Within ML-r2SCAN+rVV10, BiHfSbZr [P3̄m1, trigonal] is found to have a volume of 25.0 Å³/atom.
Within ML-DFT-r2SCAN, the (110) surface of AuAl2 [Fm-3m] is found to have a tensile surface stress averaged over directions of 0.49 N/m.